Estimates for ideal, clean interfaces

According to estimated r²SCAN+rVV10, Pnma Pd3B(110) on P43212 Y2Ge2O7(001) (remark: this method failed a lab check: work of separation) has a work of separation per unit area of 1.19 J/m^2.
According to estimated r²SCAN+rVV10, Er(0001) with a TaSb2(10-1) overlayer has a work of separation per unit area of 2.44 J/m^2.
According to estimated r²SCAN+rVV10, BiOI(001) with a SiO2(001) [P41212] overlayer has a work of separation per unit area of 0.21 J/m^2.
At the estimated r²SCAN+rVV10 level, the interface between Ba(110) and SiO2(0001) (quartz type) (remark: this method failed a lab check: a work of adhesion's change between two substrates) shows an interface separation energy of 0.4 J/m^2.
At the estimated r²SCAN+rVV10 level, ZnSiN2(010) with a TaGe2(10-11) overlayer (remark: this method failed a lab check: work of separation) shows a work of separation per unit area of 2.05 J/m^2.
According to estimated r²SCAN+rVV10, WB(001) with a Ti8C5(01-12) overlayer has a work of separation per unit area of 4.64 J/m^2.
According to estimated r²SCAN+rVV10, NdCd(111) with a LaZn5(0001) overlayer has a work of separation per unit area of 2.66 J/m^2.
At the estimated r²SCAN+rVV10 level, Im-3m Ta(110) on F-43m AgI(111)A (remark: this method failed a lab check: work of separation) shows a work of separation per unit area of 1.62 J/m^2.
At the estimated r²SCAN+rVV10 level, Cu3Sn(100) with a CoGe2(110) overlayer shows a work of separation per unit area of 2.31 J/m^2.
At the estimated r²SCAN+rVV10 level, the interface between Ni(001) and δ-MoN-structured MoN(10−11) (remark: this method has passed no lab check, and failed one on pairs that react) shows an interface separation energy of 3.77 J/m^2.
According to estimated r²SCAN+rVV10, Fm-3m LiH(100) on Cmcm AgCuS(010) has a work of separation per unit area of 0.35 J/m^2.
According to estimated r²SCAN+rVV10, NbAs(101) with a SrSn(001) overlayer has a work of separation per unit area of 1.61 J/m^2.
At the estimated r²SCAN+rVV10 level, K(110) with a Nb3Te(110) overlayer shows a work of separation per unit area of 0.86 J/m^2.
At the estimated r²SCAN+rVV10 level, Ag2SO4(001) with a RbDyO2(0001) overlayer shows a work of separation per unit area of 0.46 J/m^2.
At the estimated r²SCAN+rVV10 level, Ni2B(110) with a TiC(100) overlayer shows a work of separation per unit area of 3.11 J/m^2.
At the estimated r²SCAN+rVV10 level, P-62m Pt2Ge(10-10) on P63/mmc Sr(10-10) shows a work of separation per unit area of 2.79 J/m^2.
At the estimated r²SCAN+rVV10 level, InBr(110) with a MgF2(110) overlayer shows a work of separation per unit area of 0.62 J/m^2.
According to estimated r²SCAN+rVV10, KBr(100) with a Mo2N(001) overlayer (remark: this method failed a lab check: work of separation) has a work of separation per unit area of 0.43 J/m^2.
At the estimated r²SCAN+rVV10 level, I4/mmm TaNi2(112) on Fm-3m KI(100) (remark: this method failed a lab check: work of separation) shows a work of separation per unit area of 0.55 J/m^2.
At the estimated r²SCAN+rVV10 level, CoB(001) with a Rh(100) overlayer shows a work of separation per unit area of 5.24 J/m^2.
According to estimated r²SCAN+rVV10, Co2MnGa(110) with a Ti2N(111) overlayer has a work of separation per unit area of 3.96 J/m^2.
At the estimated r²SCAN+rVV10 level, Pm-3m FeRh(110) on Fm-3m TiC(100) shows a work of separation per unit area of 3.14 J/m^2.
According to estimated r²SCAN+rVV10, InP(110) with a SnF3(100) overlayer has a work of separation per unit area of 0.53 J/m^2.
At the estimated r²SCAN+rVV10 level, the interface between Pb(001) and N-terminated TaN(0001) (tungsten carbide type) (remark: this method has passed no lab check, and failed one on pairs that react) shows an interface separation energy of 1.55 J/m^2.
According to estimated r²SCAN+rVV10, R-3m KLaTe2(01-12) on Pnma Mg2SiO4(100) has a work of separation per unit area of 0.4 J/m^2.
At the estimated r²SCAN+rVV10 level, SrO(100) with a Rb2SnCl6(100) overlayer shows a work of separation per unit area of 0.24 J/m^2.
At the estimated r²SCAN+rVV10 level, CaTiO3(001) with an Ir2Si(001) overlayer (remark: this method failed a lab check: work of separation) shows a work of separation per unit area of 1.88 J/m^2.
At the estimated r²SCAN+rVV10 level, PaN(111) with a PtGe(011) overlayer shows a work of separation per unit area of 3.69 J/m^2.
According to estimated r²SCAN+rVV10, Bi2S3(100) with a ScSi(010) overlayer (remark: this method failed a lab check: work of separation) has a work of separation per unit area of 1.28 J/m^2.
According to estimated r²SCAN+rVV10, Sr3P4(100) with a MgO(100) overlayer has a work of separation per unit area of 0.36 J/m^2.
At the estimated r²SCAN+rVV10 level, CuInSe2(110) with a PtGe(101) overlayer (remark: this method failed a lab check: work of separation) shows a work of separation per unit area of 1.18 J/m^2.
At the estimated r²SCAN+rVV10 level, R-3 NiTiO3(0001) on P63mc CdS(0001)B shows a work of separation per unit area of 1.45 J/m^2.